Approximate values from a learned model for possibly hypothetical materials (not simulated directly).

Q: What does ML-DFT-HSE06 give for Li$_{2}$O$_{4}$Pd$_{3}$ in Immm?
A: The high-frequency dielectric constant ε$_{∞}$ is 6.5.

Task: estimate the ML-DFT-r2SCAN result for Be$_{3}$Se$_{26}$Zn$_{25}$ in Pmn2$_{1}$.
Answer: electronic contribution to the dielectric constant from r2SCAN 6.5

Task: estimate the ML-DFT-HSE06 result for CrFeO$_{5}$Sr$_{2}$ in P-6m2.
Answer: high-frequency dielectric constant ε$_{∞}$ 4.5

Task: estimate the ML-DFT-r2SCAN result for Sr3EuSn14O18 in Pbcn.
Answer: electronic contribution to the dielectric constant from r2SCAN 5.9

Task: estimate the ML-r²SCAN and HSE06 result for Ac2SmIn2N5 in C2/c.
Answer: high-frequency dielectric constant ε$_{∞}$ 7.2

Q: What does ML-DFT-r2SCAN give for Mg2SiTe4 in I-42m?
A: The electronic contribution to the dielectric constant from r2SCAN is 5.9.

Task: estimate the ML-DFT-HSE06 result for NaOTeTm in P4/nmm.
Answer: high-frequency dielectric constant ε$_{∞}$ 5.4

Task: estimate the ML-DFT-r2SCAN result for NaGaSi2O6 in Pbcn.
Answer: high-frequency dielectric constant ε$_{∞}$ 2.8

Q: What does ML-DFT-r2SCAN give for Al$_{2}$Ba$_{2}$CaF$_{14}$Ni in C2/c?
A: The high-frequency dielectric constant ε$_{∞}$ is 2.3.

Q: What does ML-DFT-r2SCAN give for zinc(II) carbonate in Pnma?
A: The high-frequency dielectric constant ε$_{∞}$ is 3.2.

Q: What does ML-r²SCAN and r²SCAN+rVV10 give for Br$_{2}$H$_{8}$N$_{2}$P$_{10}$Pb in P3m1?
A: The high-frequency dielectric constant ε$_{∞}$ is 5.0.

Task: estimate the ML-DFT-HSE06 result for PrHO in P4/nmm.
Answer: high-frequency dielectric constant ε$_{∞}$ 4.5

Q: What does ML-DFT-HSE06 give for AlBaO$_{5}$Pa in C2/c?
A: The high-frequency dielectric constant ε$_{∞}$ is 3.4.

Q: What does ML-DFT-HSE06 give for K4CaCd3F12 in Pnma?
A: The high-frequency dielectric constant ε$_{∞}$ is 2.1.

Task: estimate the ML-DFT-r2SCAN result for MgO$_{5}$Si$_{2}$ in Pbam.
Answer: electronic contribution to the dielectric constant from r2SCAN 3.0

Q: What does ML-DFT-r2SCAN give for Al$_{3}$CrO$_{6}$ in Cmc2$_{1}$?
A: The high-frequency dielectric constant ε$_{∞}$ is 3.5.